Estimates for ideal, clean interfaces

formula; functional; remark; result
P4/mmm TiAl (101) on a R-3m RbHoSe₂ (10-14) substrate; ML-estimated r2SCAN+rVV10; this method failed a lab check: work of separation; ideal work of separation (W_sep) 1.02 J m-2
Fm-3m TaN (100) on a Pm-3m CuAu₃ (100) substrate; ML-estimated r2SCAN+rVV10; -; ideal work of separation (W_sep) 2.3 J m-2
Pm-3m HfIr₃ (111) on a Fm-3m Cu (110) substrate; ML-estimated r2SCAN+rVV10; -; ideal work of separation (W_sep) 3.94 J m-2
Fm-3m HoS(100) on Aem2 Bi2TeO5(100); ML-estimated r2SCAN+rVV10; this method failed a lab check: work of separation; ideal work of separation (W_sep) 1.68 J m-2
Fm-3m HfN (100) on a R-3m KTbS₂ (10-11) substrate; ML-estimated r2SCAN+rVV10; this method failed a lab check: work of separation; ideal work of separation (W_sep) 0.93 J m-2
Cmcm HfSi₂ (001) on a Fm-3m MgS (100) substrate; ML-estimated r2SCAN+rVV10; this method failed a lab check: work of separation; ideal work of separation (W_sep) 0.87 J m-2
Be (0001) on Sr₂TiO₄ (001); ML-estimated r2SCAN+rVV10; this method failed a lab check: a work of adhesion's change between two substrates; separation work 1.12 J m-2
F-43m BAs(110) on P21/c Ca3WO6(10-1); ML-estimated r2SCAN+rVV10; -; ideal work of separation (W_sep) 1.37 J m-2